Machine-learning estimates, not calculations

polar orthorhombic HfO₂ (Pca2₁), arsenic hopping between interstitial positions, q = +1
functional: ML-estimated HSE06 hybrid DFT
migration barrier: 1.35 eV

α-quartz SiO2 (P3221), interstitial C next to interstitial K
functional: ML-HSE06 hybrid DFT
E_b for Cᵢ⁻¹ + Kᵢ⁺¹ -> (Cᵢ–Kᵢ)⁰ (isolated defects minus complex): 2.11 eV

4H-SiC (P63mc), S on C's site next to Zn on Si's site
functional: ML-predicted HSE06 hybrid DFT
E_b for S_C⁺² + Zn_Si⁻² -> (S_C–Zn_Si)⁰ (isolated defects minus complex): 2.76 eV

tetragonal ZrO₂ (P4₂/nmc), diffusion of zirconium-site germanium via zirconium vacancies, q = -4
functional: surrogate r2SCAN meta-GGA
migration barrier: 2.67 eV

wurtzite AlN (P6₃mc), arsenic hopping between interstitial positions, q = +3
functional: surrogate HSE06 hybrid DFT
migration barrier: 1.65 eV